# Neural-network predictions for materials that may not exist

Within ML-HSE06 hybrid DFT, a (012) slab of Ca1 Cs2 O12 Pu3 (space group P1̄) (from the bulk band edges) is found to have an ionization potential of 6.70 eV.
Within ML-r²SCAN+rVV10, amorphous Si₆₀Sb₁₄Te₉Se₁₇ (remark: a learned potential made the glass) is found to have a formation energy relative to the pure elements of 0.04 eV/atom.
Within ML-r²SCAN+U+rVV10, Cl2 Mn5 Mo1 O12 W3 (space group I4̄) is found to have an enthalpy of formation of -1.90 eV/atom.
Within ML-r2SCAN meta-GGA, AgReO4 (space group I41/a) is found to have an average electron effective mass of 1.44 m_e.
Within ML-r2SCAN meta-GGA, Ge8 In2 N14 Pb1 Sr1 (space group P4̄) is found to have an enthalpy of formation of -0.17 eV/atom.
Within ML-r2SCAN meta-GGA, a (213) slab of cadmium pyrovanadate (space group I4̄2d) is found to have a surface energy per unit area of 0.71 J m⁻².
GaZr3F15 (space group R-3c) was studied in ML-r2SCAN meta-GGA, where its low-frequency dielectric constant equals 9.7.
Within ML-r²SCAN+rVV10, Al4 Ba1 In2 Se8 (space group Cmc2₁) is found to have a modulus of rigidity (G) of 15.7 GPa.
Within an ML model of the study of a defect (r²SCAN, against HSE06's band edges), Hᵢ in Ba3 S6 Si2 (space group R3̄c) (remark: further charges may be stable) is found to have a defect formation energy for a midgap Fermi level, minimized over the allowed atomic chemical potentials of 1.51 eV.
Within ML-r²SCAN+rVV10, GaSbAs2 (space group P1) is found to have an average electron effective mass of 0.244 m_e.
Paired V-on-Sb and Sb-on-V antisites in Sb4 V3 (space group P6₃/m) (charge: 0) was studied in ML-r²SCAN+rVV10, where its swap energy ΔE_swap for two nearby atoms equals 3.51 eV.
amorphous Hf₀.₅₆Mg₀.₄₄O₀.₉₈₅N₀.₃₈₃ was studied in ML-r²SCAN+rVV10 (remark: a learned potential made the glass), where its modulus of elasticity in tension equals 146 GPa.